Surrogate-model predictions

Compound  Space group  Case  Functional  Result
m-ZrO$_2$  -  defect pair of a Cu-on-Zr substitution and a Hf-on-Zr substitution  ML-predicted DFT-HSE06  binding energy (Cu$_{Zr}$[0] + Hf$_{Zr}$[0] -> (Cu$_{Zr}$-Hf$_{Zr}$)[0], energy cost of separating the pair) 0.04 eV
β-Si3N4  P63/m  As on N's site next to interstitial vanadium (V, which isn't a vacancy)  ML-DFT-HSE06  binding energy (As$_{N}$[0] + vanadium$_{i}$[−2] -> (As$_{N}$-vanadium$_{i}$)[−2], energy cost of separating the pair) 1.08 eV